Estimated by a model fitted to DFT

| Compound | Symmetry | Case | Method | Remark | Result |
|---|---|---|---|---|---|
| bixbyite yttrium oxide | Ia-3, cubic | arsenic diffusing interstitially, q=+1 | ML-predicted r2SCAN | - | migration barrier 1.07 eV |
| monoclinic ZrO2 | P21/c | Cd on Zr's site next to interstitial F | ML-predicted HSE06 | - | binding energy of the complex for Cd_Zr[2-] + F_i[-] -> (Cd_Zr-F_i)[3-] (> 0 is attractive) -0.06 eV |
| polar orthorhombic hafnium oxide | Pca21, orthorhombic | arsenic–vacancy pair moving on the oxygen sublattice, q=+3 | estimated r2SCAN | - | migration barrier 1.88 eV |
| alpha-quartz silica | - | nearest-neighbor Al_Si–K_Si pair | surrogate HSE06 | shallow levels aren't counted | charge-state transition level (+/2+) referenced to the VBM 0.33 eV |
| fluorite-type nickel disilicide | Fm-3m, cubic | palladium–vacancy pair moving on the silicon sublattice | estimated r2SCAN | - | migration barrier 1.75 eV |
| TaC | Fm-3m | Sn migration by the vacancy mechanism, rock-salt, on C's site, paired with a vacancy of C | estimated r2SCAN | - | migration barrier 4.78 eV |
| tetragonal tin monoxide | P4/nmm, tetragonal | manganese diffusing interstitially, q=0 | estimated r2SCAN | - | migration barrier 0.53 eV |
| zinc blende SiGe | - | nearest-neighbor O_Si–O_i pair, an ordered alloy | estimated HSE06 | - | binding energy of the complex for O_Si[2-] + O_i[0] -> (O_Si-O_i)[2-] (> 0 is attractive) 1.06 eV |
| h-BN | P63/mmc | C on N's site next to Cd on B's site | ML-predicted HSE06 | - | binding energy of the complex for C_N[-] + Cd_B[-] -> (C_N-Cd_B)[2-] (> 0 is attractive) -1.23 eV |
| beta-Si3N4 | P63/m | interstitial Cr next to interstitial N | estimated HSE06 | shallow levels aren't counted | charge-state transition level (2-/-) referenced to the VBM 4.32 eV |
| sapphire (alumina) | - | nearest-neighbor Be_Al–O_Al pair | ML-estimated HSE06 | shallow levels aren't counted | charge-state transition level (6-/5-) referenced to the VBM 7.87 eV |
| 4H-SiC | P63mc | Al on C's site next to interstitial O | ML-predicted HSE06 | shallow levels aren't counted | charge-state transition level (0/+) referenced to the VBM 1.5 eV |
| rutile tin dioxide | - | nearest-neighbor Cd_Sn–F_O pair | ML-estimated HSE06 | shallow levels aren't counted | charge-state transition level (-/0) referenced to the VBM 0.9 eV |
| GeO2 | P42/mnm | Fe migration by the vacancy mechanism, rutile, on Ge's site, paired with a vacancy of Ge, charge -4 | ML-estimated r2SCAN | - | migration barrier 2.64 eV |
| tetragonal strontium titanate | - | nearest-neighbor F_O–Re_Sr pair | ML-HSE06 | - | binding energy of the complex for Fermi level at the host's own trapped hole's level (> 0 is attractive) -0.11 eV |
| C | Fd-3m | interstitial N next to interstitial Na | ML-predicted HSE06 | shallow levels aren't counted | charge-state transition level (+/2+) referenced to the VBM 0 eV |
| anatase titanium dioxide | I41/amd, tetragonal | nearest-neighbor Y_Ti–Fe_i pair | ML-estimated HSE06 | shallow levels aren't counted | charge-state transition level (+/2+) under the CBM 1.93 eV |
| diamond-cubic germanium | Fd-3m, cubic | chromium diffusing interstitially, q=0 | ML-estimated r2SCAN | - | migration barrier 0.57 eV |
| rhombohedral perovskite lanthanum aluminate | - | nearest-neighbor Be_La–Hf_Al pair | ML-estimated HSE06 | shallow levels aren't counted | charge-state transition level (2+/3+) under the CBM 5.25 eV |
| wurtzite beryllium oxide | P63mc, hexagonal | nearest-neighbor W_Be–V_O pair | ML-HSE06 | - | binding energy of the complex for W_Be[2+] + V_O[2+] -> (W_Be-V_O)[4+] (> 0 is attractive) -2.2 eV |
| zinc blende gallium arsenide | F-43m, cubic | nearest-neighbor Zr_Ga–Cl_i pair | ML-predicted HSE06 | - | binding energy of the complex for neutral pair from neutral constituents (> 0 is attractive) 1.3 eV |
| cubic indium phosphide | F-43m, cubic | nearest-neighbor Al_In–N_P pair | ML-estimated HSE06 | - | binding energy of the complex for E_F at the CBM (> 0 is attractive) 0 eV |
| wurtzite aluminum nitride | - | nearest-neighbor Ti_Al–C_i pair | ML-predicted HSE06 | shallow levels aren't counted | charge-state transition level (2-/-) referenced to the VBM 4.82 eV |
| beta-Ga2O3 | C2/m | F on O's site next to Mo on Ga's site | estimated HSE06 | - | binding energy of the complex for E_F at midgap (> 0 is attractive) -0.49 eV |
| HfSiO4 | I41/amd | I migration by the interstitial mechanism, zircon-type, charge +1 | ML-estimated r2SCAN | - | migration barrier 0.34 eV |
| ceria (CeO2) | Fm-3m | Cd on Ce's site next to Ge on Ce's site | ML-predicted HSE06 | - | binding energy of the complex for E_F at midgap (> 0 is attractive) 0.39 eV |
| 2H-molybdenum disulfide | P63/mmc, hexagonal | nearest-neighbor La_Mo–Fe_i pair | ML-HSE06 | - | binding energy of the complex for neutral pair from neutral constituents (> 0 is attractive) 1.67 eV |
| hexagonal lanthanum oxide | P-3m1, trigonal | beryllium diffusing interstitially, q=0 | surrogate r2SCAN | - | migration barrier 1.13 eV |
| bixbyite scandium oxide | Ia-3, cubic | molybdenum–vacancy pair moving on the scandium sublattice, q=-2 | surrogate HSE06 | - | migration barrier 3 eV |
| wurtzite gallium nitride | P63mc, hexagonal | nearest-neighbor Hf_Ga–H_i pair | ML-estimated HSE06 | - | binding energy of the complex for E_F at the VBM (> 0 is attractive) -0.27 eV |
| zinc-blende ZnS | F-43m | Cl on S's site next to interstitial Ni | ML-predicted HSE06 | shallow levels aren't counted | charge-state transition level (+/2+) referenced to the VBM 0.85 eV |
| rock salt magnesium oxide | - | nearest-neighbor Zn_Mg–C_i pair | surrogate HSE06 | - | binding energy of the complex for neutral pair from neutral constituents (> 0 is attractive) 0.74 eV |